# Neural-network predictions for materials that may not exist

1. CuCoAlO₄ in Imma, No. 74: ML-HSE06 estimated band gap 2.29 eV
2. hexagonal AgAlO₂(10-10) grown on cubic Ge(100): ML-r2SCAN+rVV10 (remark: this method failed a lab check) work of separation 0.98 J/m²
3. AlSb₂S₄Cl (2L): ML-r2SCAN+rVV10 (remark: this method failed a lab check) work of separation 0.348 J/m²
4. TiSnO₄ in Cm, No. 8, substitutional In on the Sn site: ML-r2SCAN with HSE06 band edges (remark: further charges may be stable) transition level above valence band (+1/0) 0.36 eV
5. Bi(0001) on Hf-ended SrHfO3(010) (orthorhombic perovskite structure): ML-r2SCAN+rVV10 with HSE06 band edges electron barrier 3.12 eV
6. La₀.₅Y₀.₅AlO₃–PbTi₀.₅Ge₀.₅O₃ heterointerface, pseudomorphic on KTaO₃(001): an ML model of a dielectric-dependent hybrid with spin–orbit coupling (remark: this method failed a lab check) hole barrier from the first layer into the second -1.11 eV
7. Fm-3m CaTe(100) on P4/nmm PrOI(001): ML-r2SCAN+rVV10 (remark: this method failed a lab check) work of separation 0.26 J/m²
8. Na₂Mn₁₂O₂₅ in P1, No. 1: ML-GW (G0W0@r2SCAN) estimated band gap 1.90 eV
9. LaNiZr₂N₄ in Cmcm, No. 63: ML-r²SCAN estimated band gap 0.00 eV
10. O in Ag at 450 K: ML-r²SCAN free energy of segregation to grain boundaries -0.40 eV
11. Ca₃TaNbGe₃(001) surface in I4/mmm, No. 139: ML-r²SCAN work function 2.46 eV
12. ScMg₅Pd₂ in Immm, No. 71: ML-r²SCAN plasma frequency 5.18 eV
13. Ni(111) bonded to BaWO₄(001): ML-r2SCAN+rVV10 (remark: this method failed a lab check) work of separation 0.79 J/m²
14. Lu2NiO5 in C2/m: ML-r2SCAN+U and HSE06 static permittivity 13.0
15. amorphous As50Se50: ML-r2SCAN+D3 (remark: a learned potential made the glass) estimated gap without tail states 1.60 eV
16. LaErUSi₃Ni₄(02-21) surface in R-3m, No. 166: ML-r²SCAN adsorption energy of H by r2SCAN -0.86 eV